Learned estimates of DFT results for known or invented materials (not calculations):

[ML-r2SCAN+rVV10] amorphous 73Ta₂O₅–27Al₂O₃ (mol%) (remark: a learned potential made the glass): density = 6.66 g/cm³
[ML-r2SCAN+rVV10] amorphous Mg₅₀Se₅₀ (remark: a learned potential made the glass): density = 3.71 g/cm³
[ML-r2SCAN+rVV10] amorphous Li40B34Ta26 oxide (remark: a learned potential made the glass): density = 4.58 g/cm³
[ML-r2SCAN+rVV10] amorphous 56.5ZrO₂–34.8ZnO–8.7Ga₂O₃ (mol%) (remark: a learned potential made the glass): density = 5.46 g/cm³
[ML-r2SCAN+rVV10] amorphous 28.2Y₂O₃–51.3SiO₂–20.5HfO₂ (mol%) (remark: a learned potential made the glass): density = 4.86 g/cm³
[ML-r2SCAN+rVV10] amorphous Al50Mg25Zr16Si9 oxynitride with 33% N (remark: a learned potential made the glass): density = 3.50 g/cm³
[ML-r2SCAN+rVV10] amorphous Zn₃₉As₂₇S₃₄ (remark: a learned potential made the glass): density = 4.21 g/cm³
[ML-r2SCAN+rVV10] amorphous Si₀.₈₇Ge₀.₁₃O₀.₆₃₃N₀.₉₁₁ (remark: a learned potential made the glass): density = 3.05 g/cm³